Predictions of a model fitted to DFT for possibly hypothetical materials (not first-principles results).

When CuGaSe2(101) (I-42d) with a LiCl(100) (Fm-3m) overlayer is calculated with ML-r2SCAN+rVV10 with HSE06 band edges, the valence band discontinuity ΔE_v (positive if higher in LiCl) is -2.89 eV.

When the (100) surface of MoGe (I41md) is calculated with ML-r2SCAN, the surface energy per unit area is 1.87 J m-2.

When the a-SiO2/a-HfO2 heterostructure with a ternary oxide interlayer of 50 cation% Ra and 50 cation% Yb is calculated with ML-r2SCAN (remark: a learned potential made the glass; this method failed a lab check; the HfO2 is largely crystalline), the threshold-voltage change (ΔV_TH) is -0.773 V.

When Co(10-10) (P63/mmc) on top of RbLuS2(0001) (R-3m) is calculated with ML-r2SCAN+rVV10 with HSE06 band edges (remark: this method failed a lab check), the n-type Schottky barrier is 3.04 eV.

We ran ML-HSE06 on CdCl2 (P42/nmc) and found that its predicted E_g is 4.44 eV.

When Cu2Mg2O3 (P4/mmm) is calculated with ML-r2SCAN, the E_f is -1.79 eV atom⁻¹.

When SrCaSe4 (P2221) is calculated with ML-r2SCAN+rVV10, the G-modulus is 24.9 GPa.

We ran ML-r2SCAN on Tb4Co4In (C2/m) and found that its bulk modulus B is 74 GPa.

When the (31-1) surface of Zr2ZnSi3 (Cm) is calculated with ML-RPBE, the adsorption energy of atomic nitrogen at the GGA-RPBE level is -0.91 eV.

We ran ML-r2SCAN on HfRh6In5 (Cmmm) and found that its G-modulus is 68 GPa.

When a neutral O vacancy in CaTiTa(PO4)3 (R3c) (O-rich limit) is calculated with ML-r2SCAN+U, the ΔE_f is 5.04 eV.

When the Nb3Rh/AlGaN2(0001) metal-semiconductor junction is calculated with ML-r2SCAN with HSE06 band edges (remark: this method failed a lab check), the n-type Schottky barrier is 1.14 eV.